Rough figures, taken from calculations and perturbed at random.

Our approximate r²SCAN estimate of the highest transition state energy for dopant hopping for Si migration by the vacancy mechanism in Y2O3 (Ia-3, bixbyite, on Y's site, paired with a vacancy of Y, charge -2) is 2.25 eV.
In the case of a BN/SnS2 heterobilayer (remark: this method failed a lab check: barrier for holes), the E_v(SnS2) - E_v(BN) from approximate r2SCAN+rVV10 with HSE06 band edges is about -0.95 eV.
Going by approximate HSE06, the migration barrier along [0 1 0] for diffusion of interstitial Mn in ordered crystalline indium gallium zinc oxide (+3 charge state, unpaired electrons: 4) (remark: In r2SCAN a form with the displaced host atom further from the guest, or the host further rearranged, lies up to 0.1 eV below the lowest compact form) should be 1.55 eV.
Entry for sample 4 of the contact of amorphous Ti0.50Si0.50 on silicon with Si replaced by In at plane 2, site 2 (4 Si neighbours): approximate r2SCAN (VASP, relaxed, spin orbit: False) segregation energy relative to the bulk = about -1.0 eV.
Going by approximate HSE06, the energy of segregation from the silicon interior to the interface for Sn in place of Ge or Si at the interface of Si0.75Ge0.25 on Si(001) (1.69×10¹⁴ per cm²) (remark: the alloy is an ordered stand-in) should be 0.02 eV.
Approximate HSE06 (1 0 0) in-plane migration barrier for diffusion of interstitial Ni in monoclinic zirconium oxide (+2 charge state) (remark: At the highest saddle the closed shell isn't the lowest electronic state; If the spin changes on the way, to 2 unpaired electrons, the barrier in r2SCAN could be as low as 3.06 eV; If the spin changes on the way, to 2 unpaired electrons, the barrier in HSE06 could be as low as 2.79 eV): about 3.38 eV.
The approximate r²SCAN data give the grain boundary segregation energy for the lowest-energy site for aluminum containing dissolved palladium at 650 kelvin as about -0.8 eV.
The E_c(SiC2N4) - E_c(Ca3SiO) for the cubic SiC2N4(110)/orthorhombic Ca3SiO(100) interface, according to approximate r2SCAN+rVV10 with HSE06 band edges, is about 1.9 eV.
According to approximate HSE06, the E_b ((Mg_Hf-Sc_Hf)³⁻ from Mg_Hf²⁻ + Sc_Hf¹⁻, energy cost of separating the pair) for Sc_Hf-Mg_Hf in monoclinic hafnium dioxide equals about -0.25 eV.
Modelling the In0.5Al0.5As/InP(001) heterojunction with an interfacial F interstitial (sheet concentration of 1.43×10¹⁴ atoms/cm²) with approximate r²SCAN, one finds that the dopant energy at the interface relative to that in bulk InP is -0.61 eV.
